Estimated by a model fitted to DFT

When TaRu(101) [P4/mmm] grown on BaMoO4(101) [I4_1/a] is calculated with ML-estimated r²SCAN+rVV10 (remark: this method failed a lab check: work of separation), the work of separation is 1.1 J/m². We ran ML-estimated r²SCAN+rVV10 on Cmcm Zr3AlN(021) on I-42d AgAlSe2(101) (remark: this method failed a lab check: work of separation) and found that its work of separation is 2.3 J/m². When CaF2(111) [Fm-3m] grown on CuScS2(11-20) [P3m1] is calculated with ML-estimated r²SCAN+rVV10, the work of separation is 0.7 J/m². When TiNiSn(100) [F-43m] grown on Cu2ZnGeTe4(001) [I-4] is calculated with ML-estimated r²SCAN+rVV10, the work of separation is 2.5 J/m². When WB(112) [I4_1/amd] grown on ZrCoBi(100) [F-43m] is calculated with ML-estimated r²SCAN+rVV10 (remark: this method failed a lab check: work of separation), the work of separation is 3.4 J/m². When the Zn(0001)/Hf-terminated HfB2(0001) (aluminium diboride structure) interface is calculated with ML-estimated r²SCAN+rVV10 (remark: this method has passed no lab check, and failed one on pairs that react), the work of separation is 3.1 J/m². We ran ML-estimated r²SCAN+rVV10 on LaSe(100) [Fm-3m] grown on LaSb(100) [Fm-3m] and found that its work of separation is 0.8 J/m². When ZnO(11-20) [P6_3mc] grown on ZnAl2Se4(100) [I-4] is calculated with ML-estimated r²SCAN+rVV10, the work of separation is 0.5 J/m². We ran ML-estimated r²SCAN+rVV10 on TiAl(110) [P4/mmm] grown on Ac(111) [Fm-3m] and found that its work of separation is 2 J/m². We ran ML-estimated r²SCAN+rVV10 on Nb4N5(100) [I4/m] grown on Cs2Se3(110) [Cmc2_1] (remark: this method failed a lab check: work of separation) and found that its work of separation is 1.1 J/m². We ran ML-estimated r²SCAN+rVV10 on FePt(100) [P4/mmm] grown on Zr5Al3C(10-11) [P6_3/mcm] and found that its work of separation is 4.1 J/m². We ran ML-estimated r²SCAN+rVV10 on the Pb(111)/WO2(100) (tugarinovite structure) interface (remark: this method has passed no lab check, and failed one on pairs that react) and found that its work of separation is 0.8 J/m². We ran ML-estimated r²SCAN+rVV10 on YAg(110) [Pm-3m] grown on KO(111) [Cmce] (remark: this method failed a lab check: work of separation) and found that its work of separation is 0.6 J/m². When YAg(111) [Pm-3m] grown on Ni3P(110) [I-4] is calculated with ML-estimated r²SCAN+rVV10, the work of separation is 2.7 J/m². When the Ca(111)/BaO(001) (rock salt structure) interface is calculated with ML-estimated r²SCAN+rVV10 (remark: this method failed a lab check: a work of adhesion's change between two substrates), the work of separation is 0.6 J/m². We ran ML-estimated r²SCAN+rVV10 on CoAl(110) on GeO2(101) (rutile structure) (remark: this method failed a lab check: a work of adhesion's change between two substrates) and found that its work of separation is 2.3 J/m². When PdCoO2(0001) [R-3m] grown on MoO2(10-1) [P2_1/c] is calculated with ML-estimated r²SCAN+rVV10, the work of separation is 2.7 J/m². When VNi3(112) [I4/mmm] grown on CuGaSe2(101) [I-42d] is calculated with ML-estimated r²SCAN+rVV10 (remark: this method failed a lab check: work of separation), the work of separation is 2.2 J/m². When Si(100) [Fd-3m] grown on RbYS2(11-20) [R-3m] is calculated with ML-estimated r²SCAN+rVV10, the work of separation is 0.9 J/m². We ran ML-estimated r²SCAN+rVV10 on Mo5Si3(110) [I4/mcm] grown on RbLuO2(10-14) [R-3m] (remark: this method failed a lab check: work of separation) and found that its work of separation is 1 J/m². When Fm-3m Rh2P(100) on Pm-3n Mo3Si(100) is calculated with ML-estimated r²SCAN+rVV10, the work of separation is 5.1 J/m². We ran ML-estimated r²SCAN+rVV10 on the TiAl(101)/CdF2(110) (fluorite structure) interface (remark: this method failed a lab check: a work of adhesion's change between two substrates) and found that its work of separation is 2.1 J/m². When CoGa3(001) [P4_2/mnm] grown on LuS(100) [Fm-3m] is calculated with ML-estimated r²SCAN+rVV10, the work of separation is 2 J/m². We ran ML-estimated r²SCAN+rVV10 on ErSb(100) [Fm-3m] grown on Hf2Te(001) [C2/m] and found that its work of separation is 0.9 J/m².